Machine-learning estimates, not calculations

| compound | method | remark | work of separation [J/m²] |
|---|---|---|---|
| ZnO(10-10) (P6_3mc) with a Sr2Ge(100) (Pnma) overlayer | ML-estimated r²SCAN+rVV10 | - | 1.6 |
| Cmcm NbB(010) on Pm-3m Ca3PN(100) | ML-estimated r²SCAN+rVV10 | this method failed a lab check: work of separation | 2.1 |